Machine-learning estimates for known or invented materials (not simulated directly):

Crystal & Method & Density ρ [g/cm3] \\
\hline
amorphous Si$_{22.5}$Al$_{8.9}$Y$_{5.5}$O$_{56.2}$N$_{6.9}$ & an ML model of a learned potential & 2.92 \\
amorphous Al$_{19.2}$Si$_{11.3}$Y$_{7.2}$O$_{62.3}$ & an ML model of a learned potential & 3.18 \\
amorphous Se14Ga8Sb78 & an ML model of a learned potential & 5.77 \\
amorphous GeSiS (atomic ratio Ge:Si:S = 26:5:69) & an ML model of a learned potential & 2.20 \\
amorphous AsSe (atomic ratio As:Se = 18:82) & an ML model of a learned potential & 4.15 \\
amorphous GeSbSe (atomic ratio Ge:Sb:Se = 33:14:53) & an ML model of a learned potential & 4.78 \\
amorphous Y$_{13.4}$Si$_{10}$Al$_{9.7}$Ti$_{4.1}$O$_{62.8}$ & an ML model of a learned potential & 3.74 \\
amorphous Al$_{24.3}$Si$_{8.3}$Mg$_{7.2}$O$_{60.2}$ & an ML model of a learned potential & 2.74 \\
amorphous Al$_{19.6}$Ge$_{18.4}$La$_2$O$_{42}$N$_{18}$ & an ML model of a learned potential & 3.76 \\
amorphous Si$_{23.3}$Al$_{15.5}$O$_{44.1}$N$_{17.1}$ & an ML model of a learned potential & 2.70 \\
amorphous Al$_{26.7}$Y$_{10.6}$Ta$_2$O$_{60.8}$ & an ML model of a learned potential & 4.02 \\
amorphous As61Al39 oxide & an ML model of a learned potential & 3.26 \\
amorphous Si$_{28.2}$La$_{5.2}$Al$_1$O$_{65.6}$ & an ML model of a learned potential & 2.82 \\
amorphous Sb61Y39 oxide & an ML model of a learned potential & 4.77 \\
amorphous Se52Mg48 oxide & an ML model of a learned potential & 3.45 \\
amorphous Si$_{20.5}$La$_{15.4}$O$_{64.1}$ & an ML model of a learned potential & 4.21 \\
amorphous As59Sc41 oxide & an ML model of a learned potential & 3.75 \\
amorphous SiSbSe (atomic ratio Si:Sb:Se = 23:14:63) & an ML model of a learned potential & 3.74 \\
amorphous Y$_{23}$Si$_{11.3}$Ti$_{3.4}$O$_{59.2}$N$_{3.1}$ & an ML model of a learned potential & 4.34 \\
amorphous Ti$_{19.7}$Si$_{13.7}$O$_{66.7}$ & an ML model of a learned potential & 3.18 \\
amorphous Si$_{14.9}$Ta$_{14.5}$Y$_{6.9}$O$_{38.2}$N$_{25.5}$ & an ML model of a learned potential & 5.65 \\
amorphous Si16Ge8S65Te11 & an ML model of a learned potential & 2.38 \\
amorphous GeAsSe (atomic ratio Ge:As:Se = 27:14:59) & an ML model of a learned potential & 4.17 \\
amorphous Si$_{22.2}$La$_{10.5}$Mg$_{4.9}$O$_{57.5}$N$_5$ & an ML model of a learned potential & 3.77 \\